nickel scandium arsenide Ni<sub>8</sub>Sc<sub>2</sub>As (P4/mmm); ML-r²SCAN; shear modulus: 73 GPa
Cmcm Ca3VN3(100) on Ia-3 Ho2O3(100); ML-r2SCAN+rVV10 (remark: this method failed a lab check); work of separation: 1.94 J/m²
yttrium orthoaluminate (001) (Pnma) covered by Ti<sub>3</sub>Se<sub>4</sub>(10-10) (P6<sub>3</sub>/m); ML-r2SCAN+rVV10 with HSE06 band edges (remark: this method failed a lab check); electron barrier: 2.88 eV
Pb<sub>2</sub>CO<sub>4</sub> (C2/c); ML-r²SCAN; energy of formation: -1.38 eV/atom
tantalum zirconium hafnium phosphide Ta<sub>3</sub>Zr<sub>12</sub>HfP<sub>24</sub> (P-31m); ML-PBEsol; energy of formation: -1.09 eV/atom
Si3P4 (P63/mmc); ML-r2SCAN+rVV10; predicted band gap: 0.07 eV
P63/mmc Ti2AlN(0001) on P63mc PbI2(0001) [4H polytype]; ML-r2SCAN+rVV10 with HSE06 band edges (remark: this method failed a lab check); electron barrier: 0.71 eV
LaIr<sub>5</sub> deposited on 6H-SiC(0001); ML-r2SCAN with HSE06 band edges (remark: this method failed a lab check); electron barrier: 1.11 eV
Nb<sub>2</sub>AgS<sub>4</sub> in bilayer form; ML-r2SCAN+rVV10 (remark: this method failed a lab check); work of separation: 0.406 J/m²
Cr<sub>3</sub>Au/a-HfO<sub>2</sub> interface; ML-r²SCAN (remark: a learned potential made the glass; this method failed a lab check); effective work function: 4.08 eV
GeW<sub>2</sub>S<sub>6</sub> (Pm), point defect Sb<sub>S</sub>; ML-r2SCAN+rVV10 with HSE06 band edges (remark: further charges may be stable); transition level above valence band (0/-1): 0.21 eV
aluminum carbide (0001) (R-3m)/silica(10-10) (P3<sub>2</sub>21) heterostructure; ML-r2SCAN+rVV10 with HSE06 band edges; valence offset (film less substrate): 3.55 eV
K5Nb3Sb2O15 (P-1); ML-r²SCAN; static permittivity: 26.8
In<sub>x</sub>Ga<sub>1−x</sub>P (x = 0.9375)/Cd<sub>0.6875</sub>Mg<sub>0.3125</sub>S<sub>0.875</sub>Se<sub>0.125</sub> interface, coherently strained to (110)-oriented InP; ML-HSE06+SOC (remark: this method failed a lab check); hole barrier from the first layer into the second: 1.08 eV
phosphorene monolayer supported on niobium disulfide; ML-r2SCAN+rVV10; unrelaxed work of separation: 0.36 J/m²
TcAl<sub>2</sub> intermetallic (I4/mmm); ML-r²SCAN; bulk modulus: 175 GPa
amorphous Ga51Si26Zr23 oxynitride with 33% N; ML-r2SCAN+rVV10 (remark: a learned potential made the glass); Young's modulus: 126 GPa
Te8H12C15N5F8 (P-3m1); ML-HSE06; predicted band gap: 0.00 eV
amorphous Si0.6Zr0.4O2 on monolayer MoS2; ML-r2SCAN with hybrid band edges (remark: a learned potential made the glass; this method failed a lab check); electron barrier: 2.40 eV
amorphous (SiO<sub>2</sub>)<sub>0.435</sub>(MgO)<sub>0.388</sub>(Al<sub>2</sub>O<sub>3</sub>)<sub>0.1</sub>(Y<sub>2</sub>O<sub>3</sub>)<sub>0.076</sub>; an ML model of a learned potential; density: 3.06 g/cm³
Sr3ZnDy3Te8 (R-3m); ML-r2SCAN+rVV10 (remark: 4f levels left out); predicted band gap: 0.00 eV
Sc<sub>2</sub>MgRh<sub>3</sub> intermetallic (P-3m1), (10-10)-oriented surface; ML-r²SCAN; work function: 3.71 eV
TiLaO<sub>3</sub>Cl (P2); ML-HSE06 (remark: without LO-TO splitting); top optical phonon: 814 cm-1
Ga<sub>4</sub>ZnAs<sub>4</sub>S (R3m), point defect As<sub>S</sub>; ML-DD-RSH-CAM (remark: further charges may be stable); transition level above valence band (0/-1): 0.02 eV